{"formula": "SeSnO4Sr", "sg": "Pnma", "xc": "ML-r²SCAN+U", "universal anisotropy index (5G_V/GR + KV/KR − 6)": 1.4}
{"formula": "HfMnF6", "sg": "R-3", "xc": "ML-r²SCAN+U", "universal anisotropy index (5G_V/GR + KV/KR − 6)": 5}
{"formula": "C7H5CsO5Se", "sg": "P-1", "xc": "ML-r²SCAN+rVV10", "universal anisotropy index (5G_V/GR + KV/KR − 6)": 4}
{"formula": "ZrAg2CaF8", "sg": "Pmmm", "xc": "ML-r²SCAN", "universal anisotropy index (5G_V/GR + KV/KR − 6)": 1.1}
{"formula": "InCaBa2N", "sg": "P-4m2", "xc": "ML-r²SCAN+rVV10", "universal anisotropy index (5G_V/GR + KV/KR − 6)": 0.4}
{"formula": "AlZn4Ti", "sg": "Cmmm", "xc": "ML-r²SCAN", "universal anisotropy index (5G_V/GR + KV/KR − 6)": 1.0}
{"formula": "Ca9Hf6Ag6Pd3Au10", "sg": "I4mm", "xc": "ML-r²SCAN", "universal anisotropy index (5G_V/GR + KV/KR − 6)": 0.5}
{"formula": "FeCrSc6O12", "sg": "P-1", "xc": "ML-r²SCAN+U", "universal anisotropy index (5G_V/GR + KV/KR − 6)": 0.18}
{"formula": "ZnMgSiS4", "sg": "I-4", "xc": "ML-r²SCAN+rVV10", "universal anisotropy index (5G_V/GR + KV/KR − 6)": 1.4}
{"formula": "HfAl2Cu6WS11", "sg": "F-43m", "xc": "ML-r²SCAN", "universal anisotropy index (5G_V/GR + KV/KR − 6)": 0.5}
{"formula": "Cu3CoBeRb6O9", "sg": "P2_1/c", "xc": "ML-r²SCAN+U", "universal anisotropy index (5G_V/GR + KV/KR − 6)": 1.1}
{"formula": "Sr9LiGaP6H16", "sg": "P-1", "xc": "ML-r²SCAN+rVV10", "universal anisotropy index (5G_V/GR + KV/KR − 6)": 0.3}